Machine-learning estimates for possibly hypothetical materials

crystal  space group  system  functional  remark  result
KP₂S₆Sb  P2₁  S_Sb  ML-HSE06  further charges may be stable  transition level above valence band (0/-1) 1.04 eV
CdHgS₄Zn₂  I4̄2m  -  ML-r2SCAN, averaged at 300 K, over all directions  -  mean hole mass 0.80 mₑ
NiPtZn₂(113) surface  P4/mmm  -  ML-r²SCAN  -  surface energy 1.72 J/m2
La2Zr2O7  C2/m  F on O's site  ML-HSE06  further charges may be stable  transition level above valence band (+1/0) 5.07 eV
gallium arsenide (110) contacted by PtSn  -  -  ML-r²SCAN  -  interface energy 0.84 J/m²
gallium nitride (0001) contacted by Ta₂Se  -  -  ML-r2SCAN with HSE06 band edges  this method failed a lab check  electron barrier 0.24 eV
monoclinic yttrium sulfide (101̄) with a monoclinic tantalum ditelluride (201̄) overlayer  -  -  ML-r2SCAN+rVV10 with HSE06 band edges  this method failed a lab check  electron barrier 1.48 eV
C₇H₅N₄Tl  C2/c  Cᵢ  ML-r2SCAN with HSE06 band edges  further charges may be stable  transition level above valence band (+1/0) 1.46 eV
ErS₃(001) surface  Cmcm  -  ML-r2SCAN+D4  -  work function 5.58 eV
CsScICl3  P21/c  -  ML-HSE06  -  estimated band gap 4.04 eV
interface of lanthanum gallate with silver niobate, strained to SrGeO₃ (001)  -  -  an ML model of a dielectric-dependent hybrid + spin-orbit coupling  this method failed a lab check  electron barrier from the first layer into the second -2.71 eV
B₂Be₇CdGa₁₄O₃₂  P2₁/m  -  ML-r²SCAN  without LO-TO splitting  highest zone-center phonon frequency 1123 cm-1
amorphous hafnium lanthanum aluminum oxynitride (Hf₀.₆₄La₀.₂₉Al₀.₀₇O₁.₀₄₇N₀.₅₁₆)  -  -  ML-r2SCAN with HSE06's shift  a learned potential made the glass; this method failed a lab check  estimated Tauc gap 3.58 eV
zinc oxide (0001) contacted by MgEr  -  -  ML-r²SCAN  -  interface energy -7.10 J/m²
MgNiO₉P₂Sn  Pnma  -  ML-r2SCAN+U  -  hole mass 4.8 m_e
amorphous Ge25Sb7Ga32Se36  -  -  ML-r2SCAN+rVV10  a learned potential made the glass  density 5.09 g/cm³